| crystal | theory | remark | ideal work of separation [J m-2] |
|---|---|---|---|
| I41/amd Mo2N(101) on Fddd Sc2Te3(001) | ML-r²SCAN+rVV10 | this method failed a lab check | 2.24 |
| C2/m NiPS3(001) on I4/m Ti5Se4(100) | ML-r²SCAN+rVV10 | this method failed a lab check | 0.40 |
| fluorite CaF2(110)/orthorhombic BeSiN2(010) interface | ML-r²SCAN+rVV10 | this method failed a lab check | 1.30 |
| Pm-3m LaPb3(100) on Pca21 HfO2(100) | ML-r²SCAN+rVV10 | this method failed a lab check | 1.35 |
| wurtz-stannite Cu2ZnSiS4(010)/rhombohedral Sb2Te3(0001) interface | ML-r²SCAN+rVV10 | this method failed a lab check | 0.30 |
| P63/mmc Cr2AlC(0001) on F-43m SiGe(110) | ML-r²SCAN+rVV10 | this method failed a lab check | 4.02 |
| P-62m Pd2Si(10-10) on Pnma ZrGe(001) | ML-r²SCAN+rVV10 | this method failed a lab check | 2.77 |
| rock-salt KI(100)/rhombohedral GeSb2Te4(0001) interface | ML-r²SCAN+rVV10 | this method failed a lab check | 0.21 |
| Pm-3m BaNbO3(100) on P42/mnm TiO2(100) | ML-r²SCAN+rVV10 | this method failed a lab check | 1.60 |
| trigonal CaO2H2(0001)/scheelite-type HfGeO4(001) interface | ML-r²SCAN+rVV10 | this method failed a lab check | 0.59 |
| Cm ScAl3N4(010) [wurtzite (11-20)] on I4/mmm Bi2O2Se(112) | ML-r²SCAN+rVV10 | this method failed a lab check | 1.22 |
| rock-salt GdSb(100)/hexagonal Ti2AlC(0001) interface | ML-r²SCAN+rVV10 | this method failed a lab check | 2.56 |